Estimated by a model fitted to DFT

| compound | method | remark | work of separation [J/m2] |
|---|---|---|---|
| P-43m Cu3NbS4(100) on P4/nmm SnO(001) | ML-r2SCAN+rVV10 | - | 0.7 |
| film of Ca3SnO(110) (Pm-3m) on GaP(110) (F-43m) | ML-r2SCAN+rVV10 | - | 0.96 |
| film of Mo3Te4(10-11) (R-3) on Lu2Ti2O7(100) (Fd-3m) | ML-r2SCAN+rVV10 | this method failed a lab check: work of separation | 0.92 |
| film of RuAl(100) (Pm-3m) on NiAl(110) (Pm-3m) | ML-r2SCAN+rVV10 | - | 4.47 |
| film of Lu(10-10) (P63/mmc) on MgGeN2(010) (Pna21) | ML-r2SCAN+rVV10 | this method failed a lab check: work of separation | 3.02 |
| Al(001) deposited on zabuyelite-structured Li2CO3(001) | ML-r2SCAN+rVV10 | this method failed a lab check: a work of adhesion's change between two substrates | 0.31 |
| P-43m Cu3TaTe4(100) on F-43m AlAs(110) | ML-r2SCAN+rVV10 | - | 0.47 |
| film of W2B(001) (I4/mcm) on AlInP2(112) (P-4m2) [zincblende (110)] | ML-r2SCAN+rVV10 | this method failed a lab check: work of separation | 3.42 |
| Pb(001) deposited on W-terminated tungsten carbide-structured WC(0001) | ML-r2SCAN+rVV10 | this method has passed no lab check, and failed one on pairs that react | 2.44 |
| film of Pd4S(100) (P-421c) on LaCuO3(10-14) (R-3c) | ML-r2SCAN+rVV10 | - | 1.99 |
| Fm-3m TaN(100) on Pa-3 PdSb2(110) | ML-r2SCAN+rVV10 | - | 1.79 |
| Pt(001) on Si-ended Ti3SiC2(0001) (312 MAX structure) | ML-r2SCAN+rVV10 | this method has passed no lab check, and failed one on pairs that react | 5.61 |
| film of YSi(111) (Cmcm) on ScAl3(110) (Pm-3m) | ML-r2SCAN+rVV10 | - | 1.93 |
| P21/m MoTe2(001) on Cmc21 Ag2GeS3(100) | ML-r2SCAN+rVV10 | this method failed a lab check: work of separation | 0.32 |
| film of RuAl(110) (Pm-3m) on UO3(100) (Pm-3m) | ML-r2SCAN+rVV10 | this method failed a lab check: work of separation | 1.75 |
| film of Sr2Ru3O10(10-1) (C2/m) on TiO2(112) (I41/amd) | ML-r2SCAN+rVV10 | this method failed a lab check: work of separation | 1.19 |
| film of K(111) (Im-3m) on Ti2InN(0001) (P63/mmc) | ML-r2SCAN+rVV10 | - | 1.04 |
| film of Ti2O(01-11) (P-3m1) on Au(100) (Fm-3m) | ML-r2SCAN+rVV10 | - | 3.16 |
| film of LaMg3(100) (Fm-3m) on HfC(100) (Fm-3m) | ML-r2SCAN+rVV10 | - | 2.16 |
| film of LaMg(110) (Pm-3m) on Cu2SnS3(010) (Cc) | ML-r2SCAN+rVV10 | this method failed a lab check: work of separation | 2.41 |
| F-43m ScPtSb(110) on P21/m Bi2In4S9(001) | ML-r2SCAN+rVV10 | - | 1.31 |
| film of BaPd(111) (Cmcm) on IrO2(110) (P42/mnm) | ML-r2SCAN+rVV10 | - | 2.55 |
| film of MoO2(10-1) (P21/c) on Nb(111) (Im-3m) | ML-r2SCAN+rVV10 | - | 3.4 |
| film of Ni2Ge(100) (Pnma) on GeTe(11-20) (R3m) | ML-r2SCAN+rVV10 | this method failed a lab check: work of separation | 1.48 |
| film of Pt(100) (Fm-3m) on CaAgAs(10-10) (P-62m) | ML-r2SCAN+rVV10 | this method failed a lab check: work of separation | 3.18 |
| film of Cu3Au(110) (Pm-3m) on MoSe2(0001) (P63/mmc) | ML-r2SCAN+rVV10 | this method failed a lab check: work of separation | 1.07 |
| film of NiSi2(111) (Fm-3m) on K3Sb(0001) (P63/mmc) | ML-r2SCAN+rVV10 | this method failed a lab check: work of separation | 0.85 |
| film of GeTe(110) (Fm-3m) on ZnTe(110) (F-43m) | ML-r2SCAN+rVV10 | - | 0.64 |
| P-3m1 Ac2O3(01-11) on R-3m GaGeTe(0001) | ML-r2SCAN+rVV10 | - | 0.61 |
| film of TiSi2(111) (Fddd) on Ta2Ni(211) (I4/mcm) | ML-r2SCAN+rVV10 | - | 4.65 |
| film of MoN(10-10) (P63mc) on BaTiO3(100) (Amm2) | ML-r2SCAN+rVV10 | this method failed a lab check: work of separation | 2.3 |
| film of Ti2AlN(0001) (P63/mmc) on LuNiSb(110) (F-43m) | ML-r2SCAN+rVV10 | this method failed a lab check: work of separation | 3.41 |